Estimates, from a fitted model

ML-estimated enthalpy of formation [eV/atom]:
Sc8S7: -2.07
Cs$_{2}$Bi$_{3}$SbW$_{2}$O$_{14}$: -1.87
CoH2SeO5: -1.05
Na$_{3}$RuO$_{4}$: -1.61
Cr$_{3}$Sn$_{2}$: 0.00
PtZrO$_{4}$ (space group Pbcn): -2.18
CoS0.089Se0.801: -0.35
LaCd$_{2}$: -0.37